Predictions of a model fitted to DFT for materials that may not exist (not first-principles results)

Compound, Symmetry, System, Theory, Remark, Result
Ta2Co/Si(110), -, -, ML-r2SCAN meta-GGA, -, interfacial energy 0.26 J/m2
SbVO5, Pnma, -, ML-r²SCAN+U+rVV10, -, static dielectric constant κ 10.1
HfB2/BAs(110), -, -, ML-r2SCAN meta-GGA, -, interfacial energy 2.30 J/m2
a-Co0.77Zr0.14Ta0.09, -, -, ML-r2SCAN meta-GGA, a learned potential made the glass, ρ 9.53 g/cm3
SbZr2Co9, "R-3m, rhombohedral", (01-15) face, ML-r2SCAN meta-GGA, -, vacuum work function 4.11 eV
bcc W(100)/GaGeTe(0001) Schottky contact, -, -, ML-r²SCAN+rVV10 with HSE06 band edges, this method failed a lab check, barrier height ΦBn 0.64 eV
Ir(001) on top of VB(111) (CrB type), -, -, ML-r²SCAN+rVV10, this method failed a lab check, separation work 5.75 J/m2
InHO, "R-3m, rhombohedral", -, ML-r2SCAN meta-GGA, -, estimated E_gap 1.48 eV